Calculated results with some random noise added

{"formula": "polar orthorhombic HfO2", "case": "first-neighbour pair formed by Ti occupying one Hf site and a single O vacancy", "xc": "approximate HSE06", "ε(-1/-2) referenced to the valence band edge [eV]": 4.87}